Neural-network predictions for materials that may not exist (not first-principles results):

When Ca$_3$Cd$_9$O$_8$F$_{16}$ (#136) is calculated with ML-r2SCAN+U, the hole effective mass in the ab plane is 5.4 m_0.

We ran ML-r2SCAN on GeZr2Pt (I4/mmm) and found that its luminous transmittance of a 10 nm thick film is 24.9 %.

When Li$_2$FeCrO$_4$ (#42) is calculated with ML-r2SCAN+U, the Poisson ratio is 0.244.

We ran ML-r2SCAN on a neutral O vacancy in CaRuSiO5 (Pbam) and found that its vacancy-induced Δμ$_{tot}$ is 0.016 μ_B.

We ran ML-r2SCAN on Co$_4$Zn$_3$In (#166) and found that its reflectance (λ = 550 nm) is 53.1 %.

When Rb$_2$IrAgH$_6$ (#164) is calculated with ML-r2SCAN shifted to the HSE06 gap + spin-orbit coupling, the direct absorption onset at α = 10 μm⁻¹ is 4.57 eV.

When Sc$_4$Co$_2$PdGa (#166) is calculated with ML-r2SCAN, the Poisson ratio is 0.260.

We ran ML-r2SCAN on Ba$_2$SrP$_6$Au$_3$ (#63) and found that its λ × ρ$_0$ is 39.6 ×10⁻¹⁶ Ω m².